Estimates for ideal, clean interfaces

Compound & Functional & Work of separation [J/m^2] \\
\hline
P63/mmc Tc(10-10)/Fm-3m TaC(100) junction & ML-estimated r2SCAN+rVV10 & 3.35 \\